Approximate values from a learned model for materials that may not exist (not calculations):

At the ML-r²SCAN+U level, the cobalt manganese oxide CoMn4O8 (space group C2/m, no. 12) shows an estimated E_gap of 0.73 eV.